# ML estimates for known or invented materials (not first-principles results)

P63/mmc Ru(0001) on R-3m CdCl2(0001), fit 2 by ML-r2SCAN+rVV10 with HSE06 band edges (remark: this method failed a lab check) => n-type Schottky barrier height 0.4 eV
C2/m Hf2Te(001) on Cmcm Al2TiO5(010) by ML-r2SCAN+rVV10 with HSE06 band edges (remark: this method failed a lab check) => n-type Schottky barrier height 0.4 eV
rhombohedral Al$_{2}$O$_{3}$(01$\bar{1}$2) contacted by tetragonal ZrSiS(001), coincidence cell 2 by ML-r2SCAN+rVV10 with HSE06 band edges (remark: this method failed a lab check) => n-type Schottky barrier height 4.7 eV
half-Heusler YPtSb(110) contacted by orthorhombic Nb$_{2}$B$_{3}$(010) by ML-r2SCAN+rVV10 with HSE06 band edges (remark: this method failed a lab check) => n-type Schottky barrier height 0.7 eV
trigonal MgCl$_{2}$(0001) contacted by 1T-PtTe$_{2}$(0001) by ML-r2SCAN+rVV10 with HSE06 band edges (remark: this method failed a lab check) => n-type Schottky barrier height 2.5 eV
Pm-3n Nb3Au(111) on R3m MoS2(0001) by ML-r2SCAN+rVV10 with HSE06 band edges (remark: this method failed a lab check) => n-type Schottky barrier height 0.6 eV
Fm-3m TaN(100) on P4mm BaTiO3(210) by ML-r2SCAN+rVV10 with HSE06 band edges (remark: this method failed a lab check) => n-type Schottky barrier height 0.1 eV
Pm-3n Cr3Si(110) on Fm-3m CaS(100) by ML-r2SCAN+rVV10 with HSE06 band edges (remark: this method failed a lab check) => n-type Schottky barrier height 0.5 eV
orthorhombic SrCaSn(001) contacted by orthorhombic ScGe(010) by ML-r2SCAN+rVV10 with HSE06 band edges (remark: this method failed a lab check) => n-type Schottky barrier height 0.4 eV
sillenite Bi$_{12}$GeO$_{20}$(110) contacted by monoclinic ZrTe$_{3}$(001) by ML-r2SCAN+rVV10 with HSE06 band edges (remark: this method failed a lab check) => n-type Schottky barrier height 2.2 eV
trigonal Si$_{3}$N$_{4}$(10$\bar{1}$0) contacted by cubic AuZn(110) by ML-r2SCAN+rVV10 with HSE06 band edges (remark: this method failed a lab check) => n-type Schottky barrier height 4.3 eV
rhombohedral CuRhO$_{2}$(10$\bar{1}$4) contacted by TiSi$_{2}$(111) [Fddd] by ML-r2SCAN+rVV10 with HSE06 band edges (remark: this method failed a lab check) => n-type Schottky barrier height 1.2 eV
orthorhombic V$_{2}$MoO$_{8}$(010) contacted by delafossite PtCoO$_{2}$(0001) by ML-r2SCAN+rVV10 with HSE06 band edges (remark: this method failed a lab check) => n-type Schottky barrier height 0.0 eV
chalcopyrite-type CuPN$_{2}$(110) contacted by orthorhombic BaPd(010) by ML-r2SCAN+rVV10 with HSE06 band edges (remark: this method failed a lab check) => n-type Schottky barrier height 2.0 eV
hexagonal AlN(11$\bar{2}$0) contacted by orthorhombic Pd$_{3}$Te$_{2}$(110) by ML-r2SCAN+rVV10 with HSE06 band edges (remark: this method failed a lab check) => n-type Schottky barrier height 3.2 eV
half-Heusler LiZnN(110) contacted by fcc Al(110) by ML-r2SCAN+rVV10 with HSE06 band edges (remark: this method failed a lab check) => n-type Schottky barrier height 0.2 eV
emplectite BiCuS$_{2}$(001) contacted by δ-Ni$_{2}$Si(101) by ML-r2SCAN+rVV10 with HSE06 band edges (remark: this method failed a lab check) => n-type Schottky barrier height 0.1 eV
orthorhombic Si$_{2}$CN$_{4}$(100) contacted by fcc Rh(100) by ML-r2SCAN+rVV10 with HSE06 band edges (remark: this method failed a lab check) => n-type Schottky barrier height 3.4 eV
cubic CdS(110) contacted by C49 ZrSi$_{2}$(001) by ML-r2SCAN+rVV10 with HSE06 band edges (remark: this method failed a lab check) => n-type Schottky barrier height 0.0 eV
orthorhombic PbZrO$_{3}$(011) contacted by β-Mo$_{2}$N(101) by ML-r2SCAN+rVV10 with HSE06 band edges (remark: this method failed a lab check) => n-type Schottky barrier height 1.0 eV
P6/mmm YCu5(10-10) on P63mc ZnS(10-10) [4H polytype] by ML-r2SCAN+rVV10 with HSE06 band edges (remark: this method failed a lab check) => n-type Schottky barrier height 1.1 eV
P42/mnm RuO2(110) on I4/mmm Ca4As2O(101) by ML-r2SCAN+rVV10 with HSE06 band edges (remark: this method failed a lab check) => n-type Schottky barrier height 1.6 eV
monoclinic Y$_{2}$Si$_{2}$O$_{7}$(110) contacted by rutile IrO$_{2}$(100) by ML-r2SCAN+rVV10 with HSE06 band edges (remark: this method failed a lab check) => n-type Schottky barrier height 3.8 eV
orthorhombic Sr$_{3}$P$_{4}$(100) contacted by tetragonal WSi$_{2}$(001), coincidence cell 3 by ML-r2SCAN+rVV10 with HSE06 band edges (remark: this method failed a lab check) => n-type Schottky barrier height 0.7 eV